## tetragonal As2 Be3(112) slab (space group I4/mmm, no. 139)
ML-r2SCAN+rVV10 results
surface formation energy: 0.5 J m⁻²

## AlGaO3 (space group R-3c), (01-12) surface
ML-r2SCAN results
surface formation energy: 1.7 J m⁻²

## monoclinic Cr2 Hg4 Mg1 O8 Pt1(131) slab (space group C2/m, no. 12)
ML-r2SCAN results
surface formation energy: 0.7 J m⁻²

## orthorhombic Mg2 Pd8 Te1(001) slab (space group Immm, no. 71)
ML-r2SCAN results
surface formation energy: 1.1 J m⁻²

## tetragonal Ac1 Ga1 Hf1 O6 Sr1(102) slab (space group P4_2/mmc, no. 131)
ML-r2SCAN results
surface formation energy: 1.5 J m⁻²

## tetragonal Al15 As32 B1 In16(101) slab (space group I-42m, no. 121)
ML-r2SCAN results
surface formation energy: 0.8 J m⁻²

## monoclinic Al1 Ir3 S6(110) slab (space group C2, no. 5)
ML-r2SCAN+rVV10 results
surface formation energy: 1.3 J m⁻²

## monoclinic Fe1 Nb1 O3(100) slab (space group P2_1/c, no. 14)
ML-r2SCAN+U+rVV10 results
surface formation energy: 1.2 J m⁻²

## tetragonal Mn2 Sc1 Ti4(112) slab (space group I4/mmm, no. 139)
ML-r2SCAN results
surface formation energy: 1.8 J m⁻²

## rhombohedral Bi1 Cu1 Se2(10-11) slab (space group R-3m, no. 166)
ML-r2SCAN+rVV10 results
surface formation energy: 0.4 J m⁻²

## orthorhombic Al1 Cd1 In1 O4(130) slab (space group Cmcm, no. 63)
ML-r2SCAN results
surface formation energy: 1.2 J m⁻²

## Y2Au4GaAl3 (space group P-4m2), (111) surface
ML-r2SCAN results
surface formation energy: 1.3 J m⁻²

## orthorhombic Ba1 Co2 Rh1(010) slab (space group Cmcm, no. 63)
ML-r2SCAN results
surface formation energy: 0.5 J m⁻²

## Ba10Sn3Pb2S20 (space group Cm), (51-2) surface
ML-r2SCAN results
surface formation energy: 0.4 J m⁻²

## trigonal C2 Sc1 Zr3(0001) slab (space group P-3m1, no. 164)
ML-r2SCAN results
surface formation energy: 1.4 J m⁻²

## SrZnSeS (space group P3m1), (11-20) surface
ML-r2SCAN results
surface formation energy: 0.4 J m⁻²